Formula	Space group	Case	Theory	Remark	Result
β-Al1.25In0.25Ga0.5O3/β-AlGa0.5In0.5O3 interface (substrate: β-In0.25Ga1.75O3(−201))	-	-	an ML model of a dielectric-dependent hybrid + spin-orbit coupling	this method failed a lab check	conduction band offset E_c(β-AlIn0.5Ga0.5O3) − E_c(β-Al1.25In0.25Ga0.5O3) -0.36 eV
tetragonal ZrAgRbSe3	P-4b2, no. 117	neutral point defect V_Se, Se-rich	ML-r2SCAN+rVV10	-	formation enthalpy 2.32 eV
CoSi2 (111)–Nb (110) interface	-	-	ML-r2SCAN+rVV10	this method failed a lab check	ideal work of separation 4.37 J/m²
PbTiO3/Ba0.5Sr0.5Sn0.25Ti0.75O3 interface (substrate: Ba0.5Sr0.5TiO3(001))	-	-	an ML model of a dielectric-dependent hybrid + spin-orbit coupling	this method failed a lab check	valence band offset E_v(PbTiO3) − E_v(Ba0.5Sr0.5Sn0.25Ti0.75O3) 1.12 eV
monoclinic K2TeBr6	P21/c, no. 14	-	ML-r2SCAN+rVV10	without LO-TO splitting	maximum zone-center phonon frequency (no LO-TO splitting) 198 1/cm
AlAs	P63mc	interstitial Al	ML-HSE06	further charges may be stable	trap level E_t − E_v (+/0) 2.16 eV
a-P45Zr21Sb17Se17	-	-	ML-r2SCAN+rVV10	a learned potential made the glass	energy of formation from the elements -0.49 eV/atom
I4/m Nb5Te4(100) on I4/mmm Ca4P2O(001)	-	-	ML-r2SCAN+rVV10 with HSE06 band edges	this method failed a lab check	Schottky barrier to the conduction band 1.34 eV